* Hf7SiO16 (Immm): ML-DFT-HSE06 predicted VBM–CBM gap 5.6 eV
* PdSb18Te9 (P2/m): ML-DFT-HSE06 predicted VBM–CBM gap 0.0 eV